Task: estimate the ML-HSE06 result for the (100) surface of ZnTa2N4 (space group Fd-3m) (from the bulk band edges).
Answer: ionisation energy 5.71 eV

Task: estimate the ML-r²SCAN result for a (0001) slab of Ra3Nb2VO9 (space group #164) (from the bulk band edges).
Answer: ionisation energy 2.38 eV

Q: What does ML-r2SCAN+rVV10 give for a (0001) slab of TlInBrCl (space group #160) (from the bulk band edges)?
A: The ionisation energy is 4.82 eV.

Q: What does ML-r²SCAN give for a (111) slab of Na2HoWO4(PO4) (space group #73) (from the bulk band edges) (remark: 4f levels left out)?
A: The ionisation energy is 7.13 eV.

Task: estimate the ML-HSE06 result for a (010) slab of Pr2MgPtO6 (space group #14) (from the bulk band edges) (remark: 4f levels left out).
Answer: ionisation energy 6.50 eV

Q: What does ML-HSE06 give for a (101) slab of thallium tungstate (Tl2WO4) (space group #62) (from the bulk band edges)?
A: The ionisation energy is 6.36 eV.

Task: estimate the ML-HSE06 result for a (100) slab of GdAgS2 (space group #113) (from the bulk band edges).
Answer: ionisation energy 6.33 eV

Q: What does ML-r²SCAN give for the (110) surface of MgZnIn2F6 (space group Fm-3m) (from the bulk band edges)?
A: The ionisation energy is 5.96 eV.

Task: estimate the ML-HSE06 result for a (100) slab of Sr2BiTa3O11 (space group #71) (from the bulk band edges).
Answer: ionisation energy 6.37 eV

Task: estimate the ML-HSE06 result for a (0001) slab of YMnScAlO6 (space group #157) (from the bulk band edges).
Answer: ionisation energy 6.20 eV

Q: What does ML-HSE06 give for a (11-2) slab of BaTh(PO4)2 (space group #12) (from the bulk band edges)?
A: The ionisation energy is 8.36 eV.

Task: estimate the ML-r2SCAN+rVV10 result for a (001) slab of uranium trioxide (UO3) (space group #12) (from the bulk band edges).
Answer: ionisation energy 8.01 eV

Q: What does ML-HSE06 give for the (11-20) surface of Cs8TaSn3Br19F5 (space group R3m) (from the bulk band edges)?
A: The ionisation energy is 5.58 eV.

Q: What does ML-HSE06 give for a (010) slab of Sr2HfZn2F12 (space group #43) (from the bulk band edges)?
A: The ionisation energy is 9.88 eV.

Task: estimate the ML-r²SCAN result for a (100) slab of YIG (Y3Fe5O12) (space group #230) (from the bulk band edges).
Answer: ionisation energy 5.64 eV

Task: estimate the ML-r²SCAN result for a (001) slab of trirutile-type nickel tantalate (from the bulk band edges).
Answer: ionisation energy 6.45 eV

Task: estimate the ML-HSE06 result for a (001) slab of As2TeSe2 (space group #12) (from the bulk band edges).
Answer: ionisation energy 5.12 eV

Task: estimate the ML-r2SCAN+rVV10 result for a (001) slab of thallium fluoride (TlF) (space group #63) (from the bulk band edges).
Answer: ionisation energy 5.55 eV

Q: What does ML-HSE06 give for a (01-12) slab of SrSn(InO3)2 (space group #148) (from the bulk band edges)?
A: The ionisation energy is 7.03 eV.

Q: What does ML-r²SCAN give for a (210) slab of CuHfF6 (space group #225) (from the bulk band edges)?
A: The ionisation energy is 7.85 eV.

Task: estimate the ML-r2SCAN+rVV10 result for the (100) surface of Fe2SiS4 (space group Pnma) (from the bulk band edges).
Answer: ionisation energy 5.48 eV

Q: What does ML-HSE06 give for the (10-1) surface of Li5InSe4 (space group P21/m) (from the bulk band edges)?
A: The ionisation energy is 5.51 eV.

Q: What does ML-HSE06 give for a (01-1) slab of CuAlCOCl4 (space group #2) (from the bulk band edges)?
A: The ionisation energy is 7.96 eV.

Task: estimate the ML-HSE06 result for a (30-1) slab of BaSrVHgS5 (space group #11) (from the bulk band edges).
Answer: ionisation energy 5.70 eV

Task: estimate the ML-HSE06 result for a (010) slab of LaTm3S6 (space group #11) (from the bulk band edges) (remark: 4f levels left out).
Answer: ionisation energy 6.42 eV

Q: What does ML-r2SCAN+rVV10 give for the (101) surface of CsCrI3 (space group I4/mmm) (from the bulk band edges)?
A: The ionisation energy is 4.49 eV.

Q: What does ML-r2SCAN+rVV10 give for a (100) slab of nitrosonium hexafluorophosphate ((NO)(PF6)) (space group #205) (from the bulk band edges)?
A: The ionisation energy is 9.99 eV.

Task: estimate the ML-HSE06 result for the (11-1) surface of BaSi2O5 (space group C2/c) (from the bulk band edges).
Answer: ionisation energy 7.00 eV

Q: What does ML-HSE06 give for the (100) surface of ZnSeO3 (space group P21/m) (from the bulk band edges)?
A: The ionisation energy is 7.56 eV.

Task: estimate the ML-r2SCAN+rVV10 result for a (11-2) slab of Ba3TaZn3P5O9 (space group #2) (from the bulk band edges).
Answer: ionisation energy 3.93 eV

Task: estimate the ML-r²SCAN result for a (100) slab of LaNiO2 (space group #33) (from the bulk band edges).
Answer: ionisation energy 3.13 eV

Q: What does ML-r²SCAN give for the (321) surface of CsFeO2 (space group P213) (from the bulk band edges)?
A: The ionisation energy is 4.31 eV.